1. triclinic Cs8F30Hf5O2Rb2 (P-1): ML-DFT-HSE06 predicted band gap 5.36 eV
2. amorphous Si–Sc–Al–O (14.8 at.% Si, 13 at.% Sc, 9.3 at.% Al and 63 at.% O): ML-DFT-r2SCAN (remark: a learned potential made the glass) predicted bandgap with tail states 4.27 eV
3. junction between Mg0.125Zn0.875O and Al0.625Ga0.375N (substrate: GaN(10−10)): ML-HSE06 + spin-orbit coupling (remark: this method failed a lab check) ΔE_c (second layer relative to the first layer) 0.85 eV
4. cubic Al2K3O12V3 (Ia-3d): ML-r2SCAN+U predicted band gap 3.69 eV
5. orthorhombic Br6ErLa (Amm2): ML-DFT-HSE06 (remark: 4f levels left out) predicted band gap 3.98 eV
6. monoclinic CuLaSe2 (P2_1/c), bromine on the selenium site (Br_Se), at the chemical potential limit most favorable to the defect: ML-r2SCAN with HSE06 band edges (remark: further charges may be stable) formation energy with the Fermi level at midgap 0.85 eV
7. rhombohedral P4Se3 (tetraphosphorus triselenide) (R3m): ML-rev-vdW-DF2 predicted band gap 1.54 eV
8. orthorhombic CaPdZn (Pnma): ML-BEEF-vdW predicted band gap 0.00 eV
9. Tl(10-10)/InSe monolayer junction: ML-r2SCAN+rVV10 unrelaxed work of separation W_sep 0.36 J m⁻²
10. BL HfTe3: ML-r2SCAN+rVV10 (remark: this method failed a lab check) interlayer separation energy 0.381 J m⁻²
11. amorphous Pb31Ge28Mg23Ba18 oxide: ML-r2SCAN+rVV10 (remark: a learned potential made the glass) ρ 5.88 g/cc
12. junction between GaAs0.375Sb0.625 and In0.5Al0.125Ga0.375As (substrate: GaAs(001)): ML-HSE06 + spin-orbit coupling (remark: this method failed a lab check) ΔE_v (first layer relative to the second layer) 0.69 eV